amorphous Te65Ta35 oxide | ML-r2SCAN+rVV10 (remark: a learned potential made the glass) | mass density: 6.23 g cm⁻³